Machine-learning estimates, not calculations

formula, functional, remark, interfacial work of separation [J/m^2]
film of cubic TbHg(111) on cubic CdTe(111)B, surrogate r2SCAN+rVV10, this method failed a lab check: work of separation, 1.9
film of hexagonal Ho(10-10) on hexagonal Cr₂AlC(0001), surrogate r2SCAN+rVV10, -, 3.68
film of hexagonal Pt₂B(0001) on WC-type ZrTe(10-11), surrogate r2SCAN+rVV10, -, 3.17
R3m GeTe(11-20) on Pm-3m Sr3BiN(110), surrogate r2SCAN+rVV10, -, 0.82
film of α-Tl(10-10) on γ-Ni(111), surrogate r2SCAN+rVV10, -, 2.25
Pm-3m LaZn(110) on Im-3m Nb(100), surrogate r2SCAN+rVV10, -, 2.79
film of orthorhombic BaPdS₂(010) on orthorhombic SrGa₂Te₄(010), surrogate r2SCAN+rVV10, -, 0.71
film of orthorhombic Na₃AgO₂(001) on trigonal Cs₂PtC₂(10-10), surrogate r2SCAN+rVV10, -, 0.47